monoclinic Mo2ZrO8 [C2/m], hydrogen interstitial defect by ML-r2SCAN+rVV10 with HSE06 band edges (remark: further charges may be stable) → (+/0) level relative to the valence band maximum 3.5 eV
monoclinic Be35AgO36 [Cm], oxygen self-interstitial by ML-r2SCAN with HSE06 band edges (remark: further charges may be stable) → (+/0) level relative to the valence band maximum 0.5 eV
CdInSe2Cl [Pnma], Fe on In's site by ML-r2SCAN with HSE06 band edges (remark: further charges may be stable) → (+/0) level relative to the valence band maximum 0.3 eV
orthorhombic Au3Sn2Mg2LiS8 [Pmmn], tin-on-magnesium antisite by ML-r2SCAN with HSE06 band edges (remark: further charges may be stable) → (+/0) level relative to the valence band maximum 0.9 eV
triclinic BaSi7P10 [P1], fluorine at the phosphorus position by ML-hybrid DFT (HSE06) (remark: further charges may be stable) → (+/0) level relative to the valence band maximum 1.1 eV
CaSe [Fm-3m], interstitial H by ML-hybrid DFT (HSE06) (remark: further charges may be stable) → (+/0) level relative to the valence band maximum 1.7 eV
orthorhombic VYO4 [Cmcm], zirconium at the yttrium position by ML-r2SCAN with HSE06 band edges (remark: further charges may be stable) → (+/0) level relative to the valence band maximum 3.8 eV
RbDyS2 [R-3m], Fe on Dy's site by ML-hybrid DFT (HSE06) (remark: further charges may be stable; 4f levels left out) → (+/0) level relative to the valence band maximum 0.0 eV
tetragonal SiS2 [P42/nmc], fluorine at the sulfur position by ML-DD-RSH-CAM (remark: further charges may be stable) → (+/0) level relative to the valence band maximum 1.5 eV
trigonal ZnMgSrN2 [P3], nitrogen self-interstitial by ML-r2SCAN with HSE06 band edges (remark: further charges may be stable) → (+/0) level relative to the valence band maximum 1.1 eV
triclinic ZrBa3Ge2O9 [P-1], fluorine at the oxygen position by ML-hybrid DFT (HSE06) (remark: further charges may be stable) → (+/0) level relative to the valence band maximum 4.2 eV
beta-TiBa2O4, barium-site vacancy by ML-hybrid DFT (HSE06) (remark: further charges may be stable) → (+/0) level relative to the valence band maximum 0.9 eV